Estimates, from a fitted model

Columns: ML-estimated θ_D [K]; ML-estimated room-temperature thermal conductivity [W m⁻¹ K⁻¹]; ML-estimated highest optical phonon frequency [THz]; ML-estimated bulk modulus B [GPa]
manganese niobium molybdenum sulfide MnNb1.98Mo1.02S6: 336 3.1 12 80
tantalum nickel telluride Ta4Ni3Te16: 166 9 6.8 40
intermetallic HoIrSn [Pnma]: 246 11 6.2 130
Pd0.96Ba0.0012Pt0.0188Bi1.02Ag0.03Se0.94S0.02: 182 6.8 6.2 80
Sr2CuTe0.12W0.88O6: 364 2.4 26 140
barium arsenide BaAs: 198 1.4 6.2 36
YNi0.2Pd0.8Si: 335 11 9.8 120
SrCrAsO: 313 3.6 15 75
tantalum antimonide TaSb3: 291 11 6.3 90
LaB6.0291O0.0609: 744 100 36 170
Re0.28B2W0.72: 623 43 26 350
Y(Co2Si)2: 491 13 12 160
Tl0.9Sn0.1: 81.6 22 2.8 34
potassium iron silver oxide KFeAg2O3 [Pnma]: 245 1.2 19 68
NdMg2FeSb5O13: 353 2.1 23 78
MnClO: 281 3.3 21 32